Rough figures, taken from calculations and perturbed at random

[approximate r²SCAN] hexagonal BN [P63/mmc, #194], diffusion of interstitial Sb, q = +1, unpaired electrons: 2: migration barrier (within the (0 0 1) plane) = 0.02 eV
[approximate r²SCAN] CdTe [F-43m], Ti migration by the vacancy mechanism, zinc-blende, on Cd's site, paired with a vacancy of Cd, charge 0: migration barrier (in all three dimensions) = 1.61 eV
[approximate r²SCAN] zincblende AsB [F-43m, #216], diffusion of interstitial Ge, q = 0: migration barrier (in all three dimensions) = 1.94 eV
[approximate r²SCAN] θ-Al2O3 [C2/m, #12], diffusion of interstitial Sb, q = +5: migration barrier (along [0 1 0]) = 2.37 eV
[approximate r²SCAN] TiO2 [I41/amd], H migration by the interstitial mechanism, anatase, charge +1: migration barrier (within the (0 0 1) plane) = 0.68 eV
[approximate r²SCAN] Ru [P63/mmc], Re migration by the vacancy mechanism, hcp, on Ru's site, paired with a vacancy of Ru: migration barrier (in all three dimensions) = 2.28 eV
[approximate r²SCAN] α-quartz GeO2 [P3121, #152], migration of the C_O–V_O pair, q = -2: migration barrier (along [0 0 1]) = 2.67 eV
[approximate HSE06] orthorhombic N2OSi2 [Cmc21, #36], diffusion of interstitial H, q = -1: migration barrier (along [0 1 0]) = 0.96 eV
[approximate r²SCAN] ordered zincblende GeSi [F-43m, #216], diffusion of interstitial Ta, q = +1, unpaired electrons: 2: migration barrier (in all three dimensions) = 2.81 eV
[approximate r²SCAN] Ag [Fm-3m], O migration by the interstitial mechanism, fcc: migration barrier (in all three dimensions) = 0.69 eV
[approximate HSE06] β-Ga2O3 [C2/m, #12], diffusion of interstitial As, q = +3: migration barrier (along [0 1 0]) = 1 eV
[approximate r²SCAN] monoclinic O2Zr [P21/c, #14], diffusion of interstitial Pt, q = 0 (remark: The lowest form's or the saddle's largest moves, in the smaller cell and then in HSE06, add up to over 0.8 Å, so HSE06's value is less sure): migration barrier (within the (1 0 0) plane) = 2.31 eV